# Approximate values from a learned model for materials that may not exist (not calculations)

As(01$\bar{1}$2)/1L-ZrS$_2$ contact | ML-r²SCAN+rVV10 | unrelaxed work of separation W$_{sep}$ 0.36 J m-2
SrTiF6 (R-3) | ML-HSE06 | predicted energy band gap 7.29 eV